Surrogate-model predictions

Compound, Case, Method, Remark, E(+2/0) − E_VBM [eV]
wurtzite GaN, interstitial F next to interstitial Ga, estimated HSE06, shallow levels aren't counted, 2.57